Machine-learning estimates, not calculations

Compound  Theory  Remark  Ideal work of separation [J/m^2]
hexagonal MoC(11-20)/monoclinic ZrSe3(001) interface  surrogate r2SCAN+rVV10  this method failed a lab check: work of separation  1.4
F-43m NbFeSb(110) on P63mc GaN(11-20)  surrogate r2SCAN+rVV10  -  1.9
orthorhombic VB(010)/cubic CoCr2O4(100) interface  surrogate r2SCAN+rVV10  this method failed a lab check: work of separation  4
I4/mmm TiAl3(001) on P4/nmm LaCuOS(001)  surrogate r2SCAN+rVV10  this method failed a lab check: work of separation  3